To the reader: each result here is what a machine-learned model estimates the named functional would give, not a calculation or measurement. Some random noise has been added.

Based on ML-predicted HSE06, the binding energy (neutral pair relative to its separate neutral parts, positive if bound) for the Cu_Si substitutional defect as a nearest neighbour of Sn occupying one Si site in SiGe (F-43m) is estimated at 0.1 eV.
With exchange and correlation described by ML-predicted HSE06, the vacancy-dopant cluster binding energy (amount by which the neutral cluster lies below all its isolated neutral parts) for a complex of one vacancy and three Be on adjoining lattice sites in germanium is about 1.78 eV.
ML-predicted HSE06 | Bi occupying one Ge site next to substitutional Ga on the Ge site in SiGe, ordered as zinc blende (the real alloy is random) | neutral binding energy (referenced to the two isolated neutral defects, positive if pairing is favoured) | about 1.2 eV
[ML-predicted HSE06] The pair dissociation energy (energy needed to split the neutral pair into isolated neutral defects) for one F atom in place of a host Si atom next to an interstitial Hf atom in silicon is 3.0 eV.
If you need the binding energy (neutral pair relative to its separate neutral parts, positive if bound) for the Au interstitial in the first coordination shell of Ba at a site normally held by Ge in germanium, ML-predicted HSE06 gives 2.2 eV.
The binding energy (neutral pair relative to its separate neutral parts, positive if bound) for germanium with Sr at a site normally held by Ge sitting right next to the Pd_i defect, according to ML-predicted HSE06, is 2.11 eV.
Result for the vacancy-centred Sn2V cluster in Ge after capturing a single Ru interstitial, ML-predicted HSE06 level, interstitial detachment energy (cost of moving the added interstitial far from the cluster, all species neutral): about 3.0 eV.
What does ML-predicted HSE06 give for the defect binding energy (pair and separate parts all uncharged, positive means bound) of the nearest-neighbour pair of Al substituting for Si and the Li_Si substitutional defect in SiGe, ordered as zinc blende (the real alloy is random)? about 0.37 eV.
Note that the ML-predicted HSE06 neutral-pair binding energy for a defect pair in SiGe (F-43m) with Se occupying one Ge site next to one Au atom in place of a host Ge atom is 1.0 eV.
